## tetragonal CaY3S4 (I4/mmm, #139)
ML-DFT-r2SCAN results
shear modulus μ: 53 GPa

## MnSc2N3 (P-3m1)
ML-DFT-r2SCAN results
shear modulus μ: 141 GPa

## cubic Si7N8P (F-43m, #216)
ML-DFT-r2SCAN results
shear modulus μ: 143 GPa

## tetragonal Y2Li3Zn4Al (P-4m2, #115)
ML-DFT-r2SCAN results
shear modulus μ: 29 GPa

## trigonal Yb2C (P-3m1, #164)
ML-DFT-r2SCAN results
shear modulus μ: 18 GPa

## triclinic Cu2AsF (P1, #1)
ML-DFT-r2SCAN results
shear modulus μ: 18 GPa

## rhombohedral Ni6TeO6F6 (R-3, #148)
ML-DFT-r2SCAN results
shear modulus μ: 62 GPa

## monoclinic MgBe2Ga2Ge3N8 (Cc, #9)
ML-r2SCAN+D4 results
shear modulus μ: 119 GPa

## orthorhombic SrYO(BO3) (Pnma, #62)
ML-DFT-r2SCAN results
shear modulus μ: 45 GPa

## triclinic CdAl2SeS3 (P1, #1)
ML-r2SCAN+rVV10 results
shear modulus μ: 22 GPa

## monoclinic Cr2Si6B4Sb3O23 (C2/m, #12)
ML-r2SCAN+U+rVV10 results
shear modulus μ: 32 GPa

## orthorhombic Gd3SiO5N (Cmc2_1, #36)
ML-DFT-r2SCAN results
shear modulus μ: 69 GPa

## GdI3 (P42/mnm)
ML-r2SCAN+rVV10 results
shear modulus μ: 8 GPa

## BiRh2Te3 (P21/m)
ML-DFT-r2SCAN results
shear modulus μ: 33 GPa

## monoclinic Ba15Zn15Pd2Pt4 (C2/m, #12)
ML-DFT-r2SCAN results
shear modulus μ: 11 GPa

## Rh3Pt3Sn2 (Pmmm)
ML-DFT-r2SCAN results
shear modulus μ: 95 GPa